ordered In₀.₂₅Al₀.₇₅P in P4̄3m, #215, C replacing P (CP); ML-HSE06 (remark: further charges may be stable); transition level above valence band (0/-1): 0.09 eV
amorphous alumina/crystalline HfZr interface; ML-r²SCAN (remark: a learned potential made the glass); unrelaxed work of separation: 4.02 J/m²
CsAlSe₃ in Cc, #9; ML-r2SCAN+rVV10; mean electron mass: 1.70 electron masses
Sr₁₅La₂Y₃Al₄₀ in Immm, #71; ML-r²SCAN; predicted band gap: 0.00 eV
orthorhombic aluminum titanate (010)/cubic potassium bromide (100) stack; ML-r2SCAN+rVV10 with HSE06 band edges; valence offset (film less substrate): -1.46 eV
Lu₆Pd₁₆In₇ in Fm3̄m, #225; ML-r²SCAN; bulk modulus: 121 GPa
SSnRuO6 in P42nm, at 300 K; ML-r2SCAN+U; isotopically pure lattice thermal conductivity: 12.6 W/(m K)
CdZnTe₂(001) covered by hafnium digermanide; ML-r²SCAN; interface energy: 0.31 J/m²
PtIrSi in Pnma, (210) surface; ML-r²SCAN; surface energy: 1.79 J/m²
a-SiBC₂.₂₅N₀.₇₅ (2.362 g/cc); ML-r²SCAN (remark: a learned potential made the glass); static dielectric constant: 10.9
Be6Si4CO12 in I-43m; ML-r²SCAN; predicted band gap: 6.63 eV
In0.875Al0.125P/In0.25Ga0.75P on InP(001); ML-HSE06 + spin-orbit coupling (remark: this method failed a lab check); hole barrier from the first layer into the second: -0.34 eV
monolayer ZrS3 on NiSi2(111); ML-r2SCAN+rVV10 with HSE06 band edges (remark: this method failed a lab check); electron barrier: 0.12 eV
Cu₂PdSn in Pmmn, #59; ML-r²SCAN; plasma frequency: 6.99 eV
6H-SiC(0001) covered by LaPb₃; ML-r²SCAN; interface energy: 1.51 J/m²
RbYSiS₄ in Pnma, #62, neutral Si vacancy defect (VSi), under silicon-rich conditions; ML-r2SCAN+rVV10; defect formation energy: 4.67 eV